Source of all values: a machine-learned model estimating the named method's output, not calculations or measurements. Some random noise has been added.

For the binding energy Eb (positive = bound) for neutral pair from neutral constituents of an interstitial vanadium atom complexed with a substitutional ruthenium atom in α-Ge, ML-hybrid DFT (HSE06) yields about 2.04 eV.
For a single Cu interstitial added to a vacancy with three C on neighbouring lattice sites in diamond-cubic Ge, ML-hybrid DFT (HSE06) gives the incremental binding energy (separate cluster and interstitial minus the combined complex, all neutral) as 3.17 eV.
Property: E_bind for neutral pair from neutral constituents (positive = bound); system: the (Ba_Si + O_Ge) complex in zincblende Si0.5Ge0.5 (F-43m, compositionally ordered alloy); ML-hybrid DFT (HSE06) value: about 3.7 eV.
Checked the ML-DFT (r2SCAN) relaxed film-substrate work of separation for Ta(110) on HfO2(-111) (baddeleyite structure) with 13.7 atoms of Cl per square nanometre between them (remark: not checked against measurements) and got 0.4 J m⁻².
Here the interfacial dopant segregation energy for an extra vanadium atom between lattice sites where V meets SiGe(110) (remark: an idealized interface) is given by ML-DFT (r2SCAN) as about -2.42 eV.
ML-DFT (r2SCAN) puts the segregation energy (best interface site versus semiconductor bulk, negative values favour pile-up) for one Mg atom in place of a host Ge atom at the junction of Lu3Si5 (AlB2 type with ordered vacancies) and Ge(111) (remark: an idealized interface) at about -2.2 eV.
Property: interstitial binding energy (relative to the existing neutral cluster and a distant neutral interstitial, positive if bound); system: the complex formed when Na at an interstitial site joins the GaV cluster in diamond cubic Si (Fd-3m); ML-hybrid DFT (HSE06) value: 1.93 eV.
Modelling Pd(111) on NbN(001) (rock salt structure) with 6.2 atoms/nm² of H trapped beneath the film (remark: this method has passed no lab check, and failed one on pairs that react) with ML-r²SCAN+rVV10, one finds that the relaxed work of separation (impurity left on the energetically preferred surface) is 2.2 J m⁻².
If you need the bulk-to-interface segregation energy for one Au atom in an interstitial position at the Si(111) face beneath a layer of TiAl3 (D022) (remark: an idealized interface), ML-DFT (r2SCAN) gives about -3.0 eV.
